A fitted model's guesses for possibly hypothetical materials:

formula  space group  case  theory  remark  result
monoclinic Pb<sub>2</sub>O<sub>3</sub>(10-1)/cubic CdSe(110) interface  -  -  ML-r²SCAN+rVV10 with HSE06 band edges  -  valence band step from CdSe to Pb<sub>2</sub>O<sub>3</sub> -0.76 eV
AuCu<sub>5</sub>Al<sub>7</sub>  Imm2  -  ML-DFT (r2SCAN)  -  bulk modulus K 127 GPa
β-Al<sub>x</sub>In<sub>1−x</sub>GaO<sub>3</sub> (x = 0.75)/β-AlGaO<sub>3</sub> heterojunction, (−201) orientation, at the in-plane lattice constant of β-Al<sub>0.75</sub>Ga<sub>1.25</sub>O<sub>3</sub>  -  -  an ML model of a dielectric-dependent hybrid + SOC  this method failed a lab check  valence band step from β-AlGaO<sub>3</sub> to β-Al<sub>0.75</sub>In<sub>0.25</sub>GaO<sub>3</sub> 0.32 eV
trigonal La<sub>2</sub>O<sub>3</sub>(01-11) on α-W(110)  -  -  ML-r²SCAN+rVV10  this method failed a lab check  separation work 1.87 J m⁻²
Y<sub>2</sub>In<sub>3</sub>Ge  Pmm2  -  ML-DFT (r2SCAN)  -  Drude plasma energy ħΩ_p 3.97 eV
CaP<sub>11</sub>  I4<sub>1</sub>/amd  (112) facet  ML-DFT (r2SCAN)  -  WF 4.68 eV
a-ZrO<sub>2</sub> with a crystalline Al<sub>3</sub>Ag overlayer, with 4.5 O/nm² at the interface  -  -  ML-DFT (r2SCAN)  a learned potential made the glass  unrelaxed work of separation 3.29 J m⁻²
Rb<sub>4</sub>PtAg<sub>2</sub>  Pnma  -  ML-DFT (r2SCAN)  -  predicted energy band gap 0.00 eV
AgZn<sub>2</sub>GaSe<sub>4</sub>  I-42m  vacant selenium site (Vac<sub>Se</sub>), optimal growth conditions for forming the defect  ML-r²SCAN with HSE06 band edges  further charges may be stable  defect formation energy at mid-gap 2.25 eV
Fe(110)–MoSi-terminated Mo<sub>5</sub>Si<sub>3</sub>(110) interface  -  -  ML-r²SCAN+rVV10  this method failed a lab check  ideal work of separation (W<sub>sep</sub>) 4.52 J m⁻²
Pd(111)–SrHfO<sub>3</sub>(001) interface  -  -  ML-r²SCAN+rVV10 with HSE06 band edges  -  n-type Schottky barrier 2.73 eV
Na<sub>2</sub>Mn<sub>3</sub>Br<sub>4</sub>F<sub>4</sub>  Pmmm  -  ML-r²SCAN+U+rVV10 and HSE06  -  total (electronic + ionic) dielectric constant 8.9
LaFe<sub>4</sub>In<sub>2</sub>  I4/mmm  -  ML-DFT (r2SCAN)  -  G-modulus 35.4 GPa
In0.5Ga0.5P/In0.125Ga0.875As0.6875Sb0.3125 on GaAs0.625P0.375(001)  -  -  ML-HSE06 + SOC  this method failed a lab check  conduction band step from In<sub>0.5</sub>Ga<sub>0.5</sub>P to In<sub>0.125</sub>Ga<sub>0.875</sub>As<sub>0.6875</sub>Sb<sub>0.3125</sub> -0.20 eV
Ga<sub>4</sub>Ge<sub>22</sub>Se<sub>10</sub>Si<sub>9</sub>Te<sub>55</sub> glass  -  -  ML-r²SCAN+D3  a learned potential made the glass  energy of formation -0.03 eV/atom
ThSnSb  P4/nmm  -  ML-r²SCAN+rVV10  -  G-modulus 39.7 GPa